Q: What does ML-r2SCAN meta-GGA give for the Al3Co/amorphous SiO2 interface (remark: a learned potential made the glass; this method failed a lab check)?
A: The effective workfunction Φ_eff is 4.03 eV.

Task: estimate the ML-HSE06 hybrid DFT result for BaPbBi4NiTiSn12O36 (space group No. 149).
Answer: predicted electronic band gap 2.66 eV

Task: estimate the ML-r2SCAN meta-GGA result for KNa3Zn3Si2Sb3P3 (space group P-1).
Answer: bulk elastic modulus 35.5 GPa

Q: What does ML-r²SCAN+rVV10 give for Mn5Ge4O14 (space group No. 2)?
A: The predicted electronic band gap is 0.82 eV.

Q: What does ML-r2SCAN meta-GGA give for a neutral vacancy on the selenium sublattice (V_Se) in Sc5GeSe5 (space group No. 12) (Se-rich regime)?
A: The energy of formation is 4.32 eV.

Q: What does ML-r²SCAN+rVV10 give for PbSnAt4 (space group No. 10)?
A: The bulk elastic modulus is 16.0 GPa.

Q: What does ML-r²SCAN+rVV10 give for Si–Ta–O glass (16 at.% Si, 14.8 at.% Ta and 69.1 at.% O) (remark: a learned potential made the glass)?
A: The mass density (ρ) is 4.81 g/cc.

Q: What does ML-r2SCAN meta-GGA give for La4GaScO9 (space group No. 25)?
A: The valence-band hole effective mass is 2.87 m_e.

Task: estimate the ML-GW (G0W0@r²SCAN) result for AgCuGa2Se4 (space group I-4).
Answer: predicted electronic band gap 0.91 eV

Task: estimate the ML-r²SCAN+rVV10 result for AlSiAsO5 (space group No. 1).
Answer: predicted electronic band gap 4.71 eV

Task: estimate the ML-r²SCAN+U and HSE06 result for CdMnTi2O6 (space group No. 2).
Answer: static dielectric constant 20.1

Q: What does ML-r²SCAN, quasi-harmonic to first order give for ZnGa4As4S (space group R3m)?
A: The αV/3 at 300 K (r2SCAN) is 7.0 ppm/K.

Task: estimate the ML-r²SCAN+rVV10 result for Sn–Al–O glass (18.5 at.% Sn, 17.8 at.% Al and 63.7 at.% O) (remark: a learned potential made the glass).
Answer: mass density (ρ) 5.27 g/cc

Task: estimate the ML-HSE06 hybrid DFT result for Sr4CuZnMo2O12 (space group No. 83).
Answer: ε∞ 4.63

Q: What does ML-r2SCAN meta-GGA give for a neutral vacancy on the platinum sublattice (V_Pt) in NiPt2 (space group No. 62) (Pt-rich regime)?
A: The energy of formation is 1.24 eV.

Q: What does ML-r²SCAN+rVV10 give for CsPaOSe2 (space group P21/m) (remark: without LO-TO splitting)?
A: The highest-frequency Γ mode without LO–TO splitting is 705 1/cm.

Task: estimate the ML-r²SCAN+rVV10 result for the Na (110)/ZrSiO4 (100) (zircon type) interface (remark: this method failed a lab check).
Answer: interfacial cleavage energy 0.70 J m-2

Q: What does ML-r2SCAN meta-GGA give for Ca3RhAl3Si2 (space group P-62m)?
A: The shear elastic modulus is 47.2 GPa.

Q: What does ML-r²SCAN+rVV10 give for RbGaP2Se7 (space group No. 5)?
A: The valence-band hole effective mass is 1.44 m_e.

Q: What does ML-r2SCAN meta-GGA give for CaPdO3 (space group No. 55)?
A: The formation energy from the elements is -1.64 eV per atom.

Task: estimate the ML-HSE06 hybrid DFT result for the (10-11) surface of CoV2O6 (space group P-31m) (from the bulk band edges).
Answer: E_vac − E_VBM 8.11 eV

Task: estimate the ML-r²SCAN+rVV10 result for AgCd2InSe4 (space group No. 31) (temperature: 300).
Answer: isotropic average of the lattice thermal conductivity tensor at 300 K without isotopic disorder (phonon Boltzmann equation, r2SCAN meta-GGA) 1.20 W/mK

Task: estimate the ML-HSE06 hybrid DFT result for Be19GeS19 (space group Cc).
Answer: predicted electronic band gap 1.67 eV

Q: What does ML-r²SCAN+rVV10 give for Sn–Al–In–O glass (22.4 at.% Sn, 7.5 at.% Al, 5.7 at.% In and 64.5 at.% O) (remark: a learned potential made the glass)?
A: The E_form is -2.02 eV per atom.

Task: estimate the ML-r2SCAN meta-GGA result for NaSiAlO4 (space group No. 82) (calculated at 300 K).
Answer: isotopically pure lattice thermal conductivity 6.5 W/mK

Q: What does ML-HSE06 + spin-orbit coupling give for the GaAs–GaP heterointerface, strained to GaP (001) (remark: this method failed a lab check)?
A: The valence band lineup (first layer measured from the second layer) is 0.72 eV.

Q: What does ML-r2SCAN meta-GGA give for TiRu in contact with ZnO (0001)?
A: The interfacial energy γ is -0.79 J m-2.

Q: What does ML-r2SCAN meta-GGA give for Sr3YAs3 (space group No. 198)?
A: The bulk elastic modulus is 45.1 GPa.

Q: What does ML-r2SCAN meta-GGA give for NaCa7 (space group No. 225)?
A: The predicted electronic band gap is 0.00 eV.

Q: What does ML-r2SCAN meta-GGA give for Hf–B–P–O glass (18.7 at.% Hf, 11.8 at.% B, 4.2 at.% P and 65.4 at.% O) (remark: a learned potential made the glass)?
A: The static relative permittivity is 10.7.

Q: What does ML-r2SCAN meta-GGA give for amorphous In42Ga36Ge13Sn9 oxide (remark: a learned potential made the glass)?
A: The static relative permittivity is 13.4.

Task: estimate the ML-r²SCAN+U+rVV10 result for K6Ti9Po3Mo4Cl39 (space group No. 1).
Answer: electron band mass 20.5 m_e